Machine-learning estimates, not calculations

SrMg2As2(0001)/MgF2(100) junction by ML-r2SCAN+rVV10 => interfacial work of separation 0.53 J m⁻²
MnPd(101)/BaMg2As2(0001) junction by ML-r2SCAN+rVV10 (remark: this method failed a lab check: work of separation) => interfacial work of separation 1.83 J m⁻²
MgGeAs2(110)/RbTmO2(10-11) junction by ML-r2SCAN+rVV10 => interfacial work of separation 0.74 J m⁻²
LaOF(100)/LaInO3(100) junction by ML-r2SCAN+rVV10 => interfacial work of separation 1.34 J m⁻²
Pm-3n W(111) on P63/mmc Cr2AlC(0001) by ML-r2SCAN+rVV10 => interfacial work of separation 5.53 J m⁻²
R-3m KTbS2(0001) on I41/amd ThCl4(101) by ML-r2SCAN+rVV10 => interfacial work of separation 0.24 J m⁻²
Pd7Se4(100)/AgTcO4(001) junction by ML-r2SCAN+rVV10 (remark: this method failed a lab check: work of separation) => interfacial work of separation 0.87 J m⁻²
BaCu2S2(001)/MoO3(100) junction by ML-r2SCAN+rVV10 => interfacial work of separation 0.88 J m⁻²
Mo(110)/Ta2Te3(20-1) junction by ML-r2SCAN+rVV10 => interfacial work of separation 1.64 J m⁻²
CuCrO2(1-102)/Ba2ZnN2(001) junction by ML-r2SCAN+rVV10 => interfacial work of separation 1.01 J m⁻²
interface between Ir(001) and TaSi2(0001) by ML-r2SCAN+rVV10 (remark: this method has passed no lab check, and failed one on pairs that react) => interfacial work of separation 5.74 J m⁻²
BeTe(111)B/AgScSe2(0001) junction by ML-r2SCAN+rVV10 => interfacial work of separation 1.08 J m⁻²